Machine-learning estimates for possibly hypothetical materials

Within ML-r2SCAN, a-Si18.5B14.7Al4.6La4.2O29N29 (remark: a learned potential made the glass) is found to have a static dielectric constant of 8.2. Within ML-r2SCAN+rVV10, monoclinic ZrSc2PbS6 [C2/m, #12] (at 300 kelvin) is found to have an isotopically pure lattice thermal conductivity of 1.77 W/(m K). tetragonal CoCaBN [P4/nmm, #129] was studied in ML-r2SCAN, where its shear elastic modulus equals 72 GPa. the a-SiO2/holmium oxide/a-HfO2 heterostructure was studied in ML-r2SCAN (remark: a learned potential made the glass; this method failed a lab check; the HfO2 is largely crystalline), where its shift in threshold voltage equals -0.340 V. BaPuF5 [P4/mmm] was studied in ML-r2SCAN, where its shear elastic modulus equals 31.1 GPa. Within ML-DD-RSH-CAM, a Te antisite on the Cd site in tetragonal Sc2CdTe4 [I-4, #82] (remark: further charges may be stable) is found to have a donor level (+/0) above Ev of 0.65 eV. Within ML-HSE06, trigonal NiH12C12I4O4F4 [P31m, #157] is found to have a predicted energy band gap of 3.77 eV. MgIn on CdSe(10-10) was studied in ML-r2SCAN, where its γ_int equals -0.62 J/m^2. Within ML-HSE06 on a learned potential's paths, Ga migration by the vacancy mechanism in Ga2(CN2)3 [R-3c] (charge: 3, path: the easiest) is found to have a diffusion barrier of 1.49 eV. Within ML-r2SCAN+rVV10 with HSE06 band edges, Os(0001) on top of NaTaO3(001) is found to have a Schottky barrier Φn of 0.59 eV. Within ML-r2SCAN, tetragonal InZn3N3 [P-42m, #111] is found to have a shear elastic modulus of 62 GPa. The (001) surface of Ba2BiNbO6 [C2/m] (from the bulk band edges) was studied in ML-HSE06, where its ionization energy equals 3.49 eV. the MgGeP2(001)/NaYS2(10-14) interface, coincidence cell 2 was studied in ML-r2SCAN+rVV10 with HSE06 band edges, where its VBO (MgGeP2 relative to NaYS2) equals 1.42 eV. A substitutional In impurity at the Nb site in foordite tin niobate (in the growth regime where the defect forms most readily) was studied in ML-r2SCAN with HSE06 band edges (remark: further charges may be stable), where its formation energy (EF = Eg/2) equals 0.98 eV. Within ML-r2SCAN+rVV10, non-crystalline Ti0.79H0.21 (2.269 g/cc) (remark: a learned potential made the glass) is found to have an elastic modulus (E) of 108 GPa. Nb on O-terminated diamond(001) was studied in ML-r2SCAN, where its γ_int equals -5.03 J/m^2.